Neural-network predictions for real and hypothetical materials (not simulated directly).

ML-r2SCAN with HSE06 band edges gives an oxygen vacancy in TiZr3O8 (I-42m) (at the allowed chemical potentials that minimize its formation energy) (remark: further charges may be stable) a defect formation energy E^f for a mid-gap Fermi level of -1.06 eV.